| Formula | Space group | Method | Plasma frequency [eV] |
|---|---|---|---|
| Y-Ti-Pd-Rh compound Y4Ti4Pd49Rh7 | P2_1/m, no. 11 | ML-r2SCAN | 2.60 |
| Mg2Pd3P | R-3m | ML-r2SCAN | 4.68 |
| Ti-Mo-Al compound Ti5MoAl2 | P-4m2, no. 115 | ML-r2SCAN | 2.47 |
| Fe-Mg-Zn compound Fe4Mg2Zn5 | I422, no. 97 | ML-r2SCAN | 3.74 |
| Sr4MgZn6Ag7Au2 | Amm2, no. 38 | ML-r2SCAN | 4.25 |
| La-Cu-In-Sn compound LaCuIn2Sn | I4mm, no. 107 | ML-r2SCAN | 3.56 |
| Sn-Mo-Pt-Rh compound Sn4MoPt9Rh4 | C2/m, no. 12 | ML-r2SCAN | 2.56 |
| Ge2AsTe | P6_3, no. 173 | ML-r2SCAN+rVV10 | 3.92 |